| crystal | symmetry | theory | result |
|---|---|---|---|
| Cu$_8$Sc$_3$Sr | R3m | ML-DFT-r2SCAN | plasma frequency 3.67 eV |
| Sc4AuSnHf | P-43m | ML-DFT-r2SCAN | plasma frequency 1.91 eV |
| Pd$_6$Mo$_2$Cu$_6$Cr | Pca2$_1$ | ML-DFT-r2SCAN | plasma frequency 2.90 eV |
| Nb$_3$Sc$_4$Y$_3$S$_9$ | Pm$\bar{3}$n | an ML model of the bands' velocities (r2SCAN, with PBEsol's spin-orbit correction) | plasma energy in r2SCAN 2.52 eV |
| CrVMn$_2$Te$_2$S$_4$ | R3 | ML-r2SCAN+rVV10 | plasma frequency 1.04 eV |
| Mg4ZnGa8Cu3 | P1 | ML-DFT-r2SCAN | plasma frequency 5.43 eV |
| GaRuMnMg | F$\bar{4}$3m | ML-DFT-r2SCAN | plasma frequency 4.35 eV |
| In$_5$Ru$_2$Ho$_4$ | P2/m | ML-DFT-r2SCAN | plasma frequency 3.80 eV |
| Ag$_4$Ga$_9$Zn$_9$Sr$_3$Ba$_3$ | Cm | ML-DFT-r2SCAN | plasma frequency 3.23 eV |
| Nb3NaC2 | P63/mmc | ML-DFT-r2SCAN | plasma frequency 3.25 eV |
| Ti3TaFe | C2/m | ML-DFT-r2SCAN | plasma frequency 3.04 eV |
| Ca2Ag3Au | Cm | ML-DFT-r2SCAN | plasma frequency 4.79 eV |
| Sn$_3$Pd$_4$Ba$_2$As | P$\bar{4}$m2 | ML-DFT-r2SCAN | plasma frequency 3.96 eV |
| Cu$_6$Pt$_5$ | C2/m | ML-DFT-r2SCAN | plasma frequency 4.42 eV |
| Ra6LaNb22O36 | Pmmn | ML-DFT-r2SCAN | plasma frequency 1.61 eV |
| Bi$_5$Ga$_{12}$LaAs$_9$ | I4/mmm | ML-r2SCAN+rVV10 | plasma frequency 2.96 eV |
| Hf2Pd4Pt9 | Cmmm | ML-DFT-r2SCAN | plasma frequency 3.93 eV |
| Ga$_3$Co$_4$Sc$_9$ | P4/mmm | ML-DFT-r2SCAN | plasma frequency 2.27 eV |
| Sc$_4$La$_{13}$Si$_4$S$_{14}$ | C2/m | ML-DFT-r2SCAN | plasma frequency 2.59 eV |
| Ir$_4$Co$_3$Al | I4/mmm | ML-DFT-r2SCAN | plasma frequency 4.37 eV |
| shandite-type Tl$_2$Ni$_3$S$_2$ | - | ML-DFT-r2SCAN | plasma frequency 2.82 eV |
| Ga$_4$In$_3$Zn$_2$Mg$_{11}$ | P2/m | ML-DFT-r2SCAN | plasma frequency 6.18 eV |
| ordered TiIn$_{0.2}$Ga$_{0.8}$ | P2$_1$/m | ML-DFT-r2SCAN | plasma frequency 2.74 eV |
| Au$_2$Pd$_9$Al$_{25}$Sc$_4$Hf$_2$ | Pmm2 | ML-DFT-r2SCAN | plasma frequency 3.35 eV |
| ScCu3In2 | P4/mmm | ML-DFT-r2SCAN | plasma frequency 5.28 eV |
| SrAu2GaSe4 | I222 | ML-r2SCAN+rVV10 | plasma frequency 2.14 eV |
| Au$_2$Mg$_3$As$_4$ | C2/m | ML-r2SCAN+rVV10 | plasma frequency 3.53 eV |
| Sr$_6$Te$_2$Pd$_4$Pt$_3$ | R3m | ML-r2SCAN+rVV10 | plasma frequency 2.08 eV |
| CoIr$_5$Ba$_8$ | I$\bar{4}$ | ML-DFT-r2SCAN | plasma frequency 1.50 eV |
| CrPd$_3$Zn$_4$Ba$_2$ | P$\bar{4}$m2 | ML-DFT-r2SCAN | plasma frequency 3.00 eV |
| Mg$_3$Hf$_2$ | P4/m | ML-DFT-r2SCAN | plasma frequency 3.08 eV |
| ordered YMg$_{0.5}$Zn$_{1.5}$ | R3m | ML-DFT-r2SCAN | plasma frequency 3.64 eV |